Formula, Symmetry, Method, Remark, Result
La2MnSb4, No. 6, ML-r2SCAN+rVV10, -, ρλ product along the least favorable axis 270 ×10⁻¹⁶ Ω m²
La3GeSn, Pm-3m, ML-r2SCAN meta-GGA, "probably metallic, and in good metals electrons carry most of the heat", minimum lattice thermal conductivity 0.45 W/mK
TlCrF4, No. 14, ML-r2SCAN meta-GGA, -, maximum magnetic moment on an individual atom 2.4 Bohr magnetons
Li3YSe3, No. 148, ML-r2SCAN meta-GGA, -, in-plane (ab) electron effective mass 1.0 m₀